Machine-learning estimates, not calculations

C (Fd-3m), W-on-C substitution directly beside one Cr atom in an interstitial position by surrogate HSE06 → energy gain upon W_C(+1) + Cr_i(+1) → W_C–Cr_i(+2) 1.15 eV
Al2O3 (C2/m), Pt(i) in the +1 charge state, θ-phase by surrogate r2SCAN → migration barrier 0.61 eV